ML estimates for known or invented materials

| Formula | Symmetry | Theory | Estimated minimum direct band gap with spin-orbit coupling [eV] |
|---|---|---|---|
| Cu2HgSiSeS3 | Cm, #8 | ML-hybrid DFT (HSE06) | 1.37 |
| Cs2LuAgF6 | Fm-3m | ML-hybrid DFT (HSE06) | 5.39 |
| SbF4 | I4/mmm, #139 | ML-r2SCAN+rVV10 | 3.39 |
| Rb3Ca2Nb3O11 | Cc, #9 | ML-DFT (r2SCAN) | 3.15 |
| GeSbSe | P6_3/m, #176 | ML-hybrid DFT (HSE06) | 1.08 |
| Al2AgHg4SbTe8 | P-1, #2 | ML-GW (G₀W₀@r2SCAN) | 1.30 |
| LiTlSe2 | I-42d | ML-hybrid DFT (HSE06) | 1.50 |
| Y2ZrNb3In6Pt6 | P1 | ML-hybrid DFT (HSE06) | 0.75 |
| Ac3LuAl4O16 | Cccm, #66 | ML-hybrid DFT (HSE06) | 5.00 |
| Hg2TeO5 | C2/c, #15 | ML-hybrid DFT (HSE06) | 1.72 |
| BaSiTeO6 | P312, #149 | ML-hybrid DFT (HSE06) | 5.57 |
| RbScTe2 | P-3m1, #164 | ML-r2SCAN+rVV10 | 1.51 |